These calculated values have been blurred a little, so none is exact

polar orthorhombic HfO2 (space group Pca21, #29), N_{O}-F_{O} pair
functional: approximate hybrid DFT (HSE06)
transition level above valence band (0/-2): 5.38 eV

4H-CSi, Sc_{Si}-Sc_{Si} pair
functional: approximate hybrid DFT (HSE06)
remark: at or just beyond a band edge in HSE06
transition level above valence band (+1/0): -0.2 eV